These calculated values have been blurred a little, so none is exact.

Using approximate r2SCAN meta-GGA, we find that the interfacial segregation energy relative to bulk Si<sub>0.75</sub>Ge<sub>0.25</sub> for interstitial Na at the Si<sub>0.75</sub>Ge<sub>0.25</sub>/Si(110) interface (1.19×10¹⁴/cm²) (remark: the alloy is an ordered stand-in) is about -0.02 eV.
What does approximate PBE0 give for the transition level ε(−/0) measured from the VBM of Li on Zn's site in wurtzite ZnO (P63mc) (remark: a level of Li_Zn(0) may be missing; Li_Zn probably holds its hole too weakly here)? about 0.4 eV.
If you need the E<sub>b</sub> (energy cost of separating the pair) for neutral pair from neutral constituents for a vacant gallium site paired with silicon at the gallium position (Va<sub>Ga</sub>–Si<sub>Ga</sub>) in InGaZnO<sub>4</sub> (P2/m, No. 10, atomically ordered alloy) (remark: Si_Ga–v_Ga can rearrange into a lower defect; the host may rearrange around v_Ga(0); v_Ga can rearrange into a lower defect), approximate HSE06 hybrid DFT gives 2.4 eV.
Note that the approximate r2SCAN+rVV10 ideal work of separation for cubic HfO<sub>2</sub> (110)/rhombohedral BaTiO<sub>3</sub> (11-20) is about 1.63 J m⁻².
We consider zinc at the gallium position paired with nitrogen at the oxygen position (Zn<sub>Ga</sub>–N<sub>O</sub>) in β-Ga<sub>2</sub>O<sub>3</sub> (C2/m, No. 12) (remark: N_O–Zn_Ga(+6) is lower with its parts further apart; N_O–Zn_Ga(+6) may not be converged; the host may rearrange around N_O–Zn_Ga(+4)), for which the approximate r2SCAN meta-GGA transition level ε(4+/6+) measured from the VBM is about -0.43 eV.
System: NbAs<sub>2</sub> (20-1) deposited on InGaZnO<sub>4</sub> (11-20) (remark: this method failed a lab check: a barrier's change between two metals on one substrate); functional: approximate r2SCAN+rVV10 with HSE06 band edges; Schottky barrier height for holes: about 2.7 eV.
